| formula | symmetry | theory | electron effective mass [m_e] |
|---|---|---|---|
| ordered In$_{0.5}$Ga$_{0.5}$F$_{3}$ | R$\bar{3}$ | ML-DFT-r2SCAN | 0.52 |
| Rb2SrSnO4 | I-4 | ML-DFT-r2SCAN | 0.46 |